Estimates for ideal, clean interfaces

{"formula": "Fm-3m RbI(100) on P4/nmm WO3(001)", "xc": "ML-estimated r²SCAN+rVV10", "separation work [J/m²]": 0.24}
{"formula": "Ba3As2O8(01-12)/Sb2Se3(100)", "xc": "ML-estimated r²SCAN+rVV10", "separation work [J/m²]": 0.44}
{"formula": "ZrAl3(001)/WN(10-10)", "xc": "ML-estimated r²SCAN+rVV10", "separation work [J/m²]": 2.85}
{"formula": "Ba2BiSbO6(0001)/Mg3Nb6O11(0001)", "xc": "ML-estimated r²SCAN+rVV10", "separation work [J/m²]": 2.27}
{"formula": "TiSb2(101)/TaS2(0001)", "xc": "ML-estimated r²SCAN+rVV10", "separation work [J/m²]": 0.96}
{"formula": "P63/mmc GaS(0001) on Fm-3m SnF3(111)", "xc": "ML-estimated r²SCAN+rVV10", "separation work [J/m²]": 0.15}
{"formula": "R-3m Bi4Se3(0001) on R-3 La4Ti3O12(0001)", "xc": "ML-estimated r²SCAN+rVV10", "remark": "this method failed a lab check: work of separation", "separation work [J/m²]": 0.37}
{"formula": "Ti5Se4(110)/ZrTe2(0001)", "xc": "ML-estimated r²SCAN+rVV10", "separation work [J/m²]": 0.52}
{"formula": "Sc(0001)/Mo5Si3(101)", "xc": "ML-estimated r²SCAN+rVV10", "remark": "this method has passed no lab check, and failed one on pairs that react", "ideal work of separation (W_sep) [J/m²]": 3.99}
{"formula": "LuNiSb(110)/NaBr(110)", "xc": "ML-estimated r²SCAN+rVV10", "separation work [J/m²]": 1.03}
{"formula": "TaSe3(001)/PtAl(110)", "xc": "ML-estimated r²SCAN+rVV10", "separation work [J/m²]": 1.37}
{"formula": "P42/mnm Ti2N(110) on I4/m Hf5Te4(110)", "xc": "ML-estimated r²SCAN+rVV10", "separation work [J/m²]": 2.19}
{"formula": "Nb5Si3(110)/TaAs(001)", "xc": "ML-estimated r²SCAN+rVV10", "separation work [J/m²]": 5.25}
{"formula": "P42/mnm IrO2(110) on Pm-3m CoGa(110)", "xc": "ML-estimated r²SCAN+rVV10", "separation work [J/m²]": 2.28}
{"formula": "Ti3O(10-10)/ErMg(111)", "xc": "ML-estimated r²SCAN+rVV10", "separation work [J/m²]": 2.83}
{"formula": "BeO(10-10)/K2MgH4(001)", "xc": "ML-estimated r²SCAN+rVV10", "separation work [J/m²]": 0.32}
{"formula": "ThSe(100)/CsGeI3(11-20)", "xc": "ML-estimated r²SCAN+rVV10", "remark": "this method failed a lab check: work of separation", "separation work [J/m²]": 0.43}
{"formula": "CuAu(101)/LaOBr(001)", "xc": "ML-estimated r²SCAN+rVV10", "remark": "this method failed a lab check: a work of adhesion's change between two substrates", "ideal work of separation (W_sep) [J/m²]": 0.41}
{"formula": "Fm-3m AgBr(100) on Ibam Na3AgO2(110)", "xc": "ML-estimated r²SCAN+rVV10", "separation work [J/m²]": 0.91}
{"formula": "Sb(0001)/NaF(001)", "xc": "ML-estimated r²SCAN+rVV10", "remark": "this method failed a lab check: a work of adhesion's change between two substrates", "ideal work of separation (W_sep) [J/m²]": 0.19}
{"formula": "C2/m Ni3Sn4(001) on Pm-3m CsCl(110)", "xc": "ML-estimated r²SCAN+rVV10", "remark": "this method failed a lab check: work of separation", "separation work [J/m²]": 0.4}
{"formula": "TmIn3(111)/K2S3(110)", "xc": "ML-estimated r²SCAN+rVV10", "remark": "this method failed a lab check: work of separation", "separation work [J/m²]": 0.62}
{"formula": "Pm-3m CoAl(110) on Pmmn Cu3Al(100)", "xc": "ML-estimated r²SCAN+rVV10", "separation work [J/m²]": 3.79}
{"formula": "CaAg(010)/MnPt(101)", "xc": "ML-estimated r²SCAN+rVV10", "separation work [J/m²]": 2.08}